Estimates for ideal, clean interfaces

| compound | theory | remark | work of separation [J/m²] |
|---|---|---|---|
| iridium(110) [Fm-3m]/RuAl2(111) [Fddd] | surrogate r2SCAN+rVV10 | this method failed a lab check: work of separation | 5.1 |
| lead sulfide (110) [Fm-3m]/InGaAs2(001) [P-4m2] [zincblende (100)] | surrogate r2SCAN+rVV10 | - | 0.8 |